Rough figures, taken from calculations and perturbed at random.

Note on the AlAs/In0.25Al0.5Ga0.25As0.875P0.125 heterojunction, strained to AlAs (001): electron barrier from AlAs into In0.25Al0.5Ga0.25As0.875P0.125 with approximate HSE06 with spin–orbit coupling is about 0.17 eV.
Approximate HSE06 with spin–orbit coupling predicts the electron barrier from In0.6875Ga0.3125As0.5P0.5 into In0.875Ga0.125P for In0.6875Ga0.3125As0.5P0.5/In0.875Ga0.125P on InP(001) to be about 0.39 eV.
As for the AlGaSb (Al fraction 0.75)/AlSb heterojunction, strained to GaSb (001), the electron barrier from Al0.75Ga0.25Sb into AlSb with approximate HSE06 with spin–orbit coupling comes out at -0.12 eV.
Turning to the GaP/AlGaP (Al fraction 0.75) heterojunction, strained to Al0.9375Ga0.0625P (001), the approximate HSE06 with spin–orbit coupling electron barrier from GaP into Al0.75Ga0.25P amounts to -0.60 eV.
Our approximate HSE06 with spin–orbit coupling estimate of the electron barrier from Si0.59375Ge0.28125Sn0.125 into Ge for the Si0.59375Ge0.28125Sn0.125/Ge heterojunction, strained to Ge (001) is 0.12 eV.
The predicted electron barrier from In0.875Al0.125As0.0625P0.9375 into In0.625Al0.375As0.625P0.375 for the In0.875Al0.125As0.0625P0.9375/In0.625Al0.375As0.625P0.375 heterojunction, strained to InP (001), using approximate HSE06 with spin–orbit coupling, is about 0.0 eV.
Entry for the Ge/Al0.1875Ga0.8125As0.5625P0.4375 heterojunction, strained to GaAs (110) (remark: this method failed a lab check: barrier for electrons): approximate HSE06 with spin–orbit coupling electron barrier from Ge into Al0.1875Ga0.8125As0.5625P0.4375 = about 0.48 eV.
Density functional theory with approximate HSE06 with spin–orbit coupling puts the electron barrier from InAs0.875Sb0.125 into AlSb for the InAsSb (Sb fraction 0.125)/AlSb heterojunction, strained to InAs (001) at 1.18 eV.
Checked the approximate HSE06 with spin–orbit coupling electron barrier from Hg0.5625Mg0.4375Se into ZnTe for the HgMgSe (Hg fraction 0.5625)/ZnTe heterojunction, strained to ZnTe (001) and got about 1.60 eV.
When AlAs0.875P0.125/Ge on Ge(110) (remark: this method failed a lab check: barrier for electrons) is treated with approximate HSE06 with spin–orbit coupling, the electron barrier from AlAs0.875P0.125 into Ge is 0.07 eV.
